Surrogate-model predictions

β-Ga2O3, complex formed by a Fe-for-Ga substitution and a Si-for-Ga substitution
functional: estimated HSE06 hybrid DFT
binding energy of the complex for Fe_Ga^{-} + Si_Ga^{+} ⇌ (Fe_Ga–Si_Ga)^{0} (positive if bound): 0.47 eV

monoclinic HfO2 (P21/c), Ba on Hf's site next to interstitial K
functional: ML-estimated HSE06 hybrid DFT
binding energy of the complex for Ba_Hf^{0} + K_i^{+} ⇌ (Ba_Hf–K_i)^{+} (positive if bound): 0.43 eV

θ-Al2O3 (C2/m), complex formed by a Hf-for-Al substitution and a Nb-for-Al substitution
functional: estimated HSE06 hybrid DFT
binding energy of the complex for Hf_Al^{+} + Nb_Al^{2+} ⇌ (Hf_Al–Nb_Al)^{3+} (positive if bound): -0.88 eV

diamond cubic Si (Fd-3m), Au on Si's site next to Zn on Si's site
functional: ML-estimated HSE06 hybrid DFT
remark: shallow levels aren't counted
charge-state transition level (0/-) referenced to the VBM: 0.38 eV